Compound; Symmetry; Case; Functional; Remark; Ionization potential [eV]
Sr6Y9W3O25(110) surface; Pna2_1; -; ML-r2SCAN+U+rVV10; -; 2.81
MgRe2N4; Pbcn; (010) surface; ML-DFT-r2SCAN; -; 2.51
GeSb2Se4(0001) surface; R-3m; -; ML-r2SCAN+D4; -; 5.35
Sr2MnNb2O8(100) surface; C2/c; -; ML-DFT-r2SCAN; -; 3.77
La2O2S (lanthanum oxysulfide); P-3m1; (01-11) slab; ML-DFT-r2SCAN; -; 5.05
ordered In0.25Ga0.75S(11-20) surface; P6_3/mmc; -; ML-r2SCAN+rVV10; -; 5.79
Tb(HCO2)3 (terbium formate); R3m; (11-20) slab; ML-DFT-r2SCAN; 4f levels left out; 6.52
Ac2Ge2O7(011) surface; P2_12_12_1; -; ML-DFT-r2SCAN; -; 5.61
Cs4KNaSb2(0001) surface; P-6m2; -; ML-r2SCAN+rVV10; -; 1.76
KFe11O17(21-30) surface; P6_3/mmc; -; ML-r2SCAN+U+rVV10; -; 5.29
Tl2In3GaI6(11-1) surface; C2/m; -; ML-r2SCAN+rVV10; -; 5.07
LiSrLaSb2(11-20) surface; P3m1; -; ML-DFT-r2SCAN; -; 3.94
CaPbMgWO6(010) surface; Pc; -; ML-r2SCAN+U; -; 6.22
SrScO(AsO4); C2/c; (131) slab; ML-r2SCAN+rVV10; -; 6.55
Nd3InS6(101) surface; Pnnm; -; ML-DFT-r2SCAN; 4f levels left out; 5.49
C7H7IO(010) surface; Pca2_1; -; ML-r2SCAN+rVV10; -; 5.42
Ge2N3H(110) surface; Cmc2_1; -; ML-DFT-r2SCAN; -; 6.54
Y6MoWN10; Pbcn; (100) surface; ML-DFT-r2SCAN; -; 4.28
RbSrAlF6(001) surface; Imma; -; ML-DFT-r2SCAN; -; 7.05
TlAlF4; Pbcm; (100) surface; ML-DFT-r2SCAN; -; 6.68
Au2InGaO6; C2/c; (100) surface; ML-DFT-PBEsol; -; 6.67
Rb8Ag8Bi7InCl40(001) surface; P-1; -; ML-DFT-r2SCAN; -; 6.38
Th2Si2NbN7(100) surface; P-42_1m; -; ML-DFT-r2SCAN; -; 4.90
Na3Cu3As2O6(110) surface; I-43m; -; ML-DFT-r2SCAN; -; 4.12